Calculated results with some random noise added

* silicon, B_Si-Ga_Si pair: approximate HSE06 association energy for B_Si(-1) + Ga_Si(-1) → B_Si–Ga_Si(-2) -0.61 eV
* monoclinic HfO2, complex of S replacing an O atom and a W atom occupying a Hf site: approximate HSE06 (remark: a level of S_O–W_Hf may be missing) +2/+1 ionization level above the VBM 2.15 eV
* alpha-quartz SiO2 (space group P3221), N_O substitution beside Al replacing a Si atom: approximate HSE06 position of the -1/-2 level above the VBM 5.4 eV
* germanium, As replacing a Ge atom paired with an In atom occupying a Ge site: approximate HSE06 binding energy (positive if they attract) (between neutral defects) 1.71 eV
* 4H-SiC (space group P63mc), nearest-neighbor pair of interstitial F and substitutional S on the C sublattice: approximate HSE06 fixed-charge binding energy for S_C(+1) + F_i(-1) → S_C–F_i(0) 0.98 eV